{"compound": "Al4Pd3RhLa2", "space_group": "P-4m2", "method": "ML-r²SCAN", "free-carrier plasma frequency [eV]": 4.0}
{"compound": "bilayer Fe3Te4", "method": "ML-r2SCAN+rVV10", "remark": "this method failed a lab check", "work of adhesion [J/m^2]": 0.39}
{"compound": "Pm-3m PrCd(110)/P2/c YTaO4(010) junction", "method": "ML-r2SCAN+rVV10", "remark": "this method failed a lab check", "interfacial work of separation [J/m^2]": 1.0}
{"compound": "lithium boron nitride (Li3BN2)", "space_group": "P2_1/c", "system": "Sc substitutional on Li", "method": "ML-r2SCAN with HSE06 band edges", "remark": "further charges may be stable", "(+/0) donor level above the valence band [eV]": 3.6}
{"compound": "Co7Bi4Te8Pt", "space_group": "F-43m", "method": "ML-r2SCAN+rVV10", "free-carrier plasma frequency [eV]": 1.7}
{"compound": "zinc aluminate (ZnAl2O4)", "space_group": "Fd-3m", "system": "Mn substitutional on Zn", "method": "ML-HSE", "remark": "further charges may be stable", "(+/0) donor level above the valence band [eV]": 1.6}
{"compound": "V2TcFe", "space_group": "Fm-3m", "system": "(110) surface", "method": "ML-r²SCAN", "work function φ [eV]": 4.6}
{"compound": "Fd-3m Ge(110) with a Cmc2_1 Sr2Nb2O7(010) overlayer", "method": "ML-r2SCAN+rVV10 with HSE06 band edges", "valence band offset of Sr2Nb2O7 with respect to Ge [eV]": -4.1}
{"compound": "Cr(110) on top of CaMoO4(001)", "method": "ML-r2SCAN+rVV10", "remark": "this method failed a lab check", "interfacial work of separation [J/m^2]": 1.8}
{"compound": "Ba7ZrB6O18", "space_group": "R-3", "system": "Ho substitutional on Ba", "method": "ML-HSE", "remark": "further charges may be stable; 4f levels left out", "(+/0) donor level above the valence band [eV]": 4.7}
{"compound": "amorphous La45Ti40Lu15 oxide", "method": "ML-r²SCAN", "remark": "a learned potential made the glass", "static relative permittivity ε_r": 23}
{"compound": "bilayer LiTaCl6", "method": "ML-r2SCAN+rVV10", "remark": "this method failed a lab check", "work of adhesion [J/m^2]": 0.21}
{"compound": "Ir(111) on top of ScPO4(100)", "method": "ML-r2SCAN+rVV10", "remark": "this method failed a lab check", "interfacial work of separation [J/m^2]": 0.8}
{"compound": "R-3c AlF3(0001) with an I-42d AgInS2(101) overlayer", "method": "ML-r2SCAN+rVV10 with HSE06 band edges", "valence band offset of AgInS2 with respect to AlF3 [eV]": 6.0}
{"compound": "ScY3O6", "space_group": "R-3", "system": "N substitutional on O", "method": "ML-HSE", "remark": "further charges may be stable", "acceptor ionization energy (0/−) [eV]": 2.4}
{"compound": "Pb(111) on top of LiCl(110)", "method": "ML-r2SCAN+rVV10", "remark": "this method failed a lab check", "interfacial work of separation [J/m^2]": 0.3}
{"compound": "Ni7Sb5", "space_group": "C2/m", "system": "Ni vacancy hopping, path: the easiest", "method": "ML-r2SCAN on a learned potential's paths", "migration energy [eV]": 1.2}
{"compound": "Pd3Th(0001) slab", "space_group": "R-3m", "method": "ML-RPBE", "H adsorption energy (RPBE) [eV]": -0.3}
{"compound": "Pt(001) on top of Ta3N5(110)", "method": "ML-r2SCAN+rVV10 with HSE06 band edges", "Schottky barrier height for electrons [eV]": 0.8}
{"compound": "hafnium monosilicide (HfSi)", "space_group": "Cmcm", "system": "(101) surface plane", "method": "ML-r²SCAN", "work function φ [eV]": 4.2}
{"compound": "terbium monoselenide (TbSe)", "space_group": "P6_3/mmc", "system": "(10-10) surface plane", "method": "ML-RPBE", "N adsorption energy (RPBE) [eV]": -1.3}
{"compound": "TiAl(101) on top of LiCl(001)", "method": "ML-r2SCAN+rVV10 with HSE06 band edges", "Schottky barrier height for electrons [eV]": 3.3}
{"compound": "InBa2Se4", "space_group": "P2_1/m", "method": "ML-r2SCAN+rVV10", "formation energy per atom [eV/atom]": -1.6}
{"compound": "SrSc2(SeO3)4", "space_group": "P-1", "system": "N on O's site", "method": "ML-r2SCAN with HSE06 band edges", "remark": "further charges may be stable", "acceptor ionization energy (0/−) [eV]": 2.0}